Values estimated by a neural network for known or invented materials.

We ran ML-DFT (r2SCAN) on tetragonal Zr-Os-Hf compound Zr$_3$OsHf$_2$(100) surface (P4/mmm) and found that its surface energy per unit area is 1.87 J/m^2.